Estimated by a model fitted to DFT

ML-hybrid DFT (HSE06) gives interstitial Cl next to interstitial Co in diamond-cubic Ge (Fd-3m) (remark: shallow levels aren't counted) a transition level ε(2+/+) measured down from the CBM of 0.4 eV. estimated hybrid DFT (HSE06) gives the V_Si–Cu_i center in low quartz (silica) (remark: shallow levels aren't counted) a transition level ε(2-/3-) measured down from the CBM of 2.14 eV. ML-hybrid DFT (HSE06) gives the V_Ge–C_i center in zinc-blende Si0.5Ge0.5 (ordered alloy) (remark: shallow levels aren't counted) a transition level ε(+/0) measured down from the CBM of 1.03 eV. ML-predicted hybrid DFT (HSE06) gives the La_Sc–Mo_Sc center in cubic scandia (Ia-3) (remark: shallow levels aren't counted) a transition level ε(3+/2+) measured down from the CBM of 3.97 eV. surrogate hybrid DFT (HSE06) predicts that the Ga_O–Li_i center in corundum (aluminum oxide) (remark: shallow levels aren't counted) has a transition level ε(2+/+) measured down from the CBM of 4.94 eV. estimated hybrid DFT (HSE06) gives interstitial K next to interstitial vanadium (V, which isn't a vacancy) in 2H-WSe2 (P63/mmc) (remark: shallow levels aren't counted) a transition level ε(+/0) measured down from the CBM of 0.12 eV. ML-hybrid DFT (HSE06) predicts that Y on Zr's site next to interstitial K in HfZrO4 (Pc) (an ordered alloy) (remark: shallow levels aren't counted) has a transition level ε(0/2-) measured down from the CBM of 0.17 eV. ML-predicted hybrid DFT (HSE06) predicts that the Y_In–Cu_i center in bixbyite indium(III) oxide (remark: shallow levels aren't counted) has a transition level ε(2+/+) measured down from the CBM of 1.14 eV. estimated hybrid DFT (HSE06) gives the P_Ca–H_i center in calcium fluoride (Fm-3m) (remark: shallow levels aren't counted) a transition level ε(4+/2+) measured down from the CBM of 6.66 eV. ML-predicted hybrid DFT (HSE06) gives the Se_O–Zr_Hf center in monoclinic hafnia (P21/c) (remark: shallow levels aren't counted) a transition level ε(2+/0) measured down from the CBM of 3.85 eV. surrogate hybrid DFT (HSE06) gives the Fe_Mo–S_Mo center in molybdenite (molybdenum disulphide) (P63/mmc) (remark: shallow levels aren't counted) a transition level ε(-/2-) measured down from the CBM of 0.05 eV. estimated hybrid DFT (HSE06) predicts that N on O's site next to Sn on Ce's site in ceria (CeO2) (Fm-3m) (remark: shallow levels aren't counted) has a transition level ε(4+/3+) measured down from the CBM of 2.14 eV. ML-hybrid DFT (HSE06) gives the W_Ga–Cl_i center in wurtzite gallium nitride (P63mc) (remark: shallow levels aren't counted) a transition level ε(4+/3+) measured down from the CBM of 2.67 eV. ML-hybrid DFT (HSE06) predicts that the Mg_B–Na_i center in boron nitride (F-43m) (remark: shallow levels aren't counted) has a transition level ε(+/0) measured down from the CBM of 5.6 eV. ML-predicted hybrid DFT (HSE06) predicts that nitrogen at an interstitial site next to vanadium at an interstitial site in cubic diamond (carbon) (remark: shallow levels aren't counted) has a transition level ε(2+/+) measured down from the CBM of 4.67 eV. estimated hybrid DFT (HSE06) predicts that the Mg_Zn–Fe_i center in wurtzite zinc oxide (remark: shallow levels aren't counted) has a transition level ε(3+/2+) measured down from the CBM of 2.26 eV.